crystal & space group & case & functional & remark & result \\
\hline
a-Si–B–Al–Ge–O (13.5 at.% Si, 11.3 at.% B, 6.9 at.% Al, 4.7 at.% Ge and 63.6 at.% O) & - & - & ML-r2SCAN with HSE06's shift & a learned potential made the glass; this method failed a lab check & predicted optical gap E_opt from Tauc extrapolation 6.01 eV \\
Ag (001) on top of KBr (001) (rock salt type) & - & - & ML-r2SCAN+rVV10 & this method failed a lab check & ideal work of separation (W_sep) 0.39 J/m2 \\
CdFeIrAl & F-43m & - & ML-r2SCAN meta-GGA & - & E_form -0.17 eV atom⁻¹ \\
AlGaN2 (000-1)–Nb3Ir interface & - & - & ML-r2SCAN with HSE06 band edges & this method failed a lab check & Schottky barrier to the conduction band 1.80 eV \\
NiPd6Pt & P4/mmm & - & ML-r2SCAN meta-GGA & - & plasma energy ħω_p 5.60 eV \\
Pnma PtSi(101) on I4/mmm SnF4(001) & - & - & ML-r2SCAN+rVV10 with HSE06 band edges & this method failed a lab check & Schottky barrier to the conduction band 0.12 eV \\
W3Al4Ge2 & C2 & - & ML-r2SCAN meta-GGA & - & bulk modulus B 184 GPa \\
Ta2MoS6 & P63/m & - & ML-r2SCAN+rVV10 & - & predicted band gap Eg 0.00 eV \\
Tl2GeTe3 & Cc & - & ML-r2SCAN+rVV10 & - & predicted band gap Eg 0.56 eV \\
a-GaGeSeS (atomic ratio Ga:Ge:Se:S = 12:18:38:32) & - & - & ML-r2SCAN+D3 & a learned potential made the glass & predicted band gap excluding tail states 1.79 eV \\
Au (001) on top of ZnF2 (110) (rutile type) & - & - & ML-r2SCAN+rVV10 with HSE06 band edges & - & Schottky barrier to the conduction band 1.44 eV \\
CaTi2O5 & Pbam & interstitial H & ML-DD-RSH-CAM & further charges may be stable & acceptor ionization energy (0/−) 4.99 eV \\